According to ML-r2SCAN+rVV10, the (0 0 1) surface plane of Y$_2$AsSe (Pmmn) has a surface formation energy of 0.87 J/m².
At the ML-r2SCAN level, the (111) surface of Na2Re3S6 (C2/c) shows a surface formation energy of 0.54 J/m².
At the ML-r2SCAN level, the (103) surface of CaCdO2 (I-42d) shows a surface formation energy of 1.04 J/m².
At the ML-r2SCAN level, the (1 1 1) surface plane of Zn$_6$Co$_5$Ga (Fmmm) shows a surface formation energy of 1.61 J/m².
At the ML-r2SCAN level, the (11$\bar{2}$2) surface plane of Ti$_5$Pt$_3$ (P6$_3$/mcm) shows a surface formation energy of 2.01 J/m².
According to ML-r2SCAN, the (1 0 $\bar{1}$) surface plane of Ir$_7$Pt$_3$ (C2/m) has a surface formation energy of 2.57 J/m².
According to ML-r2SCAN, the (1 1 1) surface plane of calcium monohydride (Fm$\bar{3}$m) has a surface formation energy of 0.54 J/m².
At the ML-r2SCAN level, the (031) surface of ScCu3SnPd4 (Pmmm) shows a surface formation energy of 1.36 J/m².